Surrogate-model predictions for known or invented materials:

## Be3La on amorphous HfO2
ML-r²SCAN results
remark: a learned potential made the glass
work per unit area to separate the interface without relaxation: 2.88 J/m2

## BiLa3O4Se3 (Amm2, No. 38)
ML-r2SCAN, quasi-harmonic to first order results
average linear CTE at 300 K (r2SCAN): 12.5 ppm/K